formula  symmetry  functional  reflectance at a wavelength of 650 nm [%]
SrZn2Si  Cmcm  ML-DFT (r2SCAN)  46.4
Ca5Sb3S  I4/mcm  ML-r2SCAN+rVV10  33.5
Nb2Cr2NiPt3  I4/mmm  ML-DFT (r2SCAN)  57.7
Rh2Pt  Immm  ML-DFT (r2SCAN)  81.7
CdCoSn  P-62m  ML-DFT (r2SCAN)  56.9
Sr2La3Ni12Ge18  Fmm2  ML-DFT (r2SCAN)  52.7
La3Zn2In4  C2/m  ML-DFT (r2SCAN)  52.8
Sr2HfSn3Ge2Au8  P4/mmm  ML-DFT (r2SCAN)  59.0
Sr2Ni4Ga3Bi  P-4m2  ML-DFT (r2SCAN)  64.0
GaAu7In2Sn2  I4/mmm  ML-DFT (r2SCAN)  78.5
BaCu2Zn  R3m  ML-DFT (r2SCAN)  66.8
Ca4GaSnC2  P-6m2  ML-DFT (r2SCAN)  51.9
CaLaMg2  P4/mmm  ML-DFT (r2SCAN)  59.5
Sr22Ca24Zn15Ir3  Cmmm  ML-DFT (r2SCAN)  68.1
Nb3FeNiIr2Rh  P4/nmm  ML-DFT (r2SCAN)  58.5
Cr3Al2Si4  Fdd2  ML-DFT (r2SCAN)  48.5
CaLaV5P2  P2/c  ML-DFT (r2SCAN)  51.5
NiPt3Al  Cmcm  ML-DFT (r2SCAN)  63.2
Y4RhIr3  P4/mmm  ML-DFT (r2SCAN)  65.4
Zr3BS2  Immm  ML-DFT (r2SCAN)  42.0
Mn8PdPb8Au7  I4mm  ML-DFT (r2SCAN)  62.8
LaAuIn2Y  I4mm  ML-DFT (r2SCAN)  56.0
BaLa3Ge12Pd3Rh  I-4  ML-DFT (r2SCAN)  55.3
Y3MgSn  Cmcm  ML-DFT (r2SCAN)  50.7